Properties predicted by machine learning for possibly hypothetical materials (not calculations).

According to ML-r2SCAN on a learned potential's paths, Cu migration by the vacancy mechanism in BaCuScS3 (Cmcm) (charge: 1, path: the easiest) has a diffusion energy barrier of 1.94 eV. At the ML-r2SCAN on a learned potential's paths level, O migration by the vacancy mechanism in CaV4O11 (Cmcm) (charge: -2, path: the easiest) shows a diffusion energy barrier of 0.63 eV. At the ML-HSE06 on a learned potential's paths level, diffusion of interstitial tellurium in nickel cadmium telluride (NiCd3Te4) (P-43m) (path: the easiest) shows a diffusion energy barrier of 0.33 eV. At the ML-r2SCAN+rVV10 on a learned potential's paths level, tellurium vacancy (V_{Te}) diffusion in titanium ditelluride (P6_3/mmc) (ion charge: -2, path: the easiest) shows a diffusion energy barrier of 1.03 eV.